Surrogate-model predictions

Formula	Space group	Case	Theory	Binding energy of the complex (positive = bound) for (Br_O–Ca_Hf)^-1 formed from Br_O^+1 + Ca_Hf^-2 [eV]
monoclinic hafnium oxide	#14	Ca-on-Hf substitution next to a Br-on-O substitution	estimated HSE06	1.04